Estimates, from a fitted model

Table. ML-estimated energy of formation [eV per atom].
Ti$_3$Mg$_5$: 0.00
V$_{0.97}$Sb$_{1.92}$As$_{0.08}$: -0.18
GdTi3: -0.05
SePb2O5: -1.1
Co3Ga: -0.17
Si$_{0.4}$Sn$_{0.6}$Pt: -0.60
ZrTa$_{11}$: -0.03
TiSiSe$_2$: -1.0
NaMnTe2S2: -0.61
Sc$_2$Ti$_2$O$_7$: -3.6
H$_{0.5}$CuSe$_{1.5}$S$_{0.5}$: -0.14
SnNb$_4$: -0.15
Mg2C: -0.06
NaOsNO: -0.69
La$_{0.7}$Gd$_{0.3}$H$_{1.9}$: -0.70
MnI$_4$: -0.43
NaSe4Br: -0.47
SiBiIO$_3$: -1.9
AgCO: -0.33
Rb5SbO5: -1.7
NdSb$_4$: -0.56
GdYO$_3$: -3.9
Mn$_2$Fe$_6$O$_{13}$: -1.8
Ag$_3$WO$_3$N (Pmn2$_1$): -0.78